Surrogate-model predictions

| formula | theory | remark | work of separation W_sep [J/m^2] |
|---|---|---|---|
| Os(0001)/CaZn2P2(0001) interface | ML-predicted r²SCAN+rVV10 | this method failed a lab check: work of separation | 2.2 |